Machine-learning estimates (not first-principles results)

compound  space group  theory  shear modulus [GPa]
NaLiMg2P2  F-43m  ML-r2SCAN+rVV10  37.8
Ba5Ca8Ga9Pt15Rh2  Cmcm  ML-r2SCAN  30.5
AlCu13AgAu2  R-3m  ML-r2SCAN  45.2
C19H19NO  F-43m  ML-r2SCAN+rVV10  4.70
Mg3Cd3V4O16  Cc  ML-r2SCAN+U  39.3
BaTl2O4  Fd-3m  ML-r2SCAN  18.1
CoIr  R-3m  ML-r2SCAN  150
Hf4BAu2  I4/m  ML-r2SCAN  54